Approximate values from a learned model for possibly hypothetical materials (not first-principles results)

Q: What does ML-r2SCAN meta-GGA give for amorphous SiO2/HfO2 with an oxide layer of 75% Na and 25% Ba (remark: a learned potential made the glass; this method failed a lab check; the HfO2 is largely crystalline)?
A: The threshold shift is -1.57 V.

Q: What does ML-r2SCAN meta-GGA give for amorphous SiO2/HfO2 with an oxide layer of 50% Ac and 50% Li, at 3.6×10¹⁴ cations/cm² (remark: a learned potential made the glass; this method failed a lab check; the HfO2 is largely crystalline)?
A: The threshold shift is -0.76 V.

Task: estimate the ML-r2SCAN meta-GGA result for amorphous SiO2/HfO2 with an oxide layer of 75% Ti and 25% Nd (remark: a learned potential made the glass; this method failed a lab check; the HfO2 is largely crystalline).
Answer: threshold shift -0.19 V

Q: What does ML-r2SCAN meta-GGA give for amorphous SiO2/HfO2 with an oxide layer of 50% Mg and 50% Sc (remark: a learned potential made the glass; this method failed a lab check; the HfO2 is largely crystalline)?
A: The threshold shift is -0.26 V.

Task: estimate the ML-r2SCAN meta-GGA result for amorphous SiO2/HfO2 with an oxide layer of 75% Ga and 25% Ti (remark: a learned potential made the glass; this method failed a lab check; the HfO2 is largely crystalline).
Answer: threshold shift 0.11 V

Task: estimate the ML-r2SCAN meta-GGA result for an amorphous SiO₂/HfO₂ gate stack with 50% Ce–50% Mo oxide dipole layer (remark: a learned potential made the glass; this method failed a lab check; the HfO2 is largely crystalline).
Answer: threshold shift -0.48 V

Q: What does ML-r2SCAN meta-GGA give for amorphous SiO2/HfO2 with an oxide layer of 50% Mg and 50% B (remark: a learned potential made the glass; this method failed a lab check; the HfO2 is largely crystalline)?
A: The threshold shift is -0.27 V.

Task: estimate the ML-r2SCAN meta-GGA result for amorphous SiO2/HfO2 with an oxide layer of 75% Lu and 25% Po (remark: a learned potential made the glass; this method failed a lab check; the HfO2 is largely crystalline).
Answer: threshold shift -0.61 V

Task: estimate the ML-r2SCAN meta-GGA result for an amorphous SiO₂/HfO₂ gate stack with 75% Lu–25% Al oxide dipole layer (remark: a learned potential made the glass; this method failed a lab check; the HfO2 is largely crystalline).
Answer: threshold shift -0.18 V

Task: estimate the ML-r2SCAN meta-GGA result for amorphous SiO2/HfO2 with an oxide layer of 75% Ta and 25% La (remark: a learned potential made the glass; this method failed a lab check; the HfO2 is largely crystalline).
Answer: threshold shift -0.26 V

Task: estimate the ML-r2SCAN meta-GGA result for an amorphous SiO₂/HfO₂ gate stack with 75% Sr–25% In oxide dipole layer (remark: a learned potential made the glass; this method failed a lab check; the HfO2 is largely crystalline).
Answer: threshold shift -0.98 V

Q: What does ML-r2SCAN meta-GGA give for an amorphous SiO₂/HfO₂ gate stack with 50% Ce–50% Yb oxide dipole layer (remark: a learned potential made the glass; this method failed a lab check; the HfO2 is largely crystalline)?
A: The threshold shift is -0.34 V.

Task: estimate the ML-r2SCAN meta-GGA result for an amorphous SiO₂/HfO₂ gate stack with 75% W–25% Mo oxide dipole layer (remark: a learned potential made the glass; this method failed a lab check; the HfO2 is largely crystalline).
Answer: threshold shift -0.21 V

Task: estimate the ML-r2SCAN meta-GGA result for an amorphous SiO₂/HfO₂ gate stack with 50% Ga–50% Yb oxide dipole layer (remark: a learned potential made the glass; this method failed a lab check; the HfO2 is largely crystalline).
Answer: threshold shift -0.07 V

Task: estimate the ML-r2SCAN meta-GGA result for an amorphous SiO₂/HfO₂ gate stack with 50% Cs–50% Hg oxide dipole layer (remark: a learned potential made the glass; this method failed a lab check; the HfO2 is largely crystalline).
Answer: threshold shift -1.66 V

Task: estimate the ML-r2SCAN meta-GGA result for an amorphous SiO₂/HfO₂ gate stack with 75% W–25% Ti oxide dipole layer (remark: a learned potential made the glass; this method failed a lab check; the HfO2 is largely crystalline).
Answer: threshold shift -0.19 V